{"formula": "Er₁₀In₄C₃", "sg": "I4/mmm", "xc": "ML-DFT-r2SCAN", "D(E_F) with spin-orbit interaction [per eV per atom]": 0.249}
{"formula": "KZr₄Cu₄Au₃S₁₂", "sg": "I4", "xc": "ML-r²SCAN shifted to the HSE06 gap", "optical anisotropy Δn (589 nm)": 0.31}